Rough figures, taken from calculations and perturbed at random

Magnesium in place of one aluminum atom next to a vacant aluminum site in α-Al2O3 was studied in approximate HSE06 (remark: Mg_Al–v_Al can rearrange into a lower defect; v_Al can rearrange into a lower defect), where its charge-conserving binding energy for Mg_Al(-1) + v_Al(0) → Mg_Al–v_Al(-1) equals -0.3 eV.